Surrogate-model predictions

{"compound": "Co (0001) [P6₃/mmc] grown on Mo₂C (010) [Pbcn]", "method": "ML-predicted r²SCAN+rVV10", "ideal work of separation (W_sep) [J/m^2]": 4.32}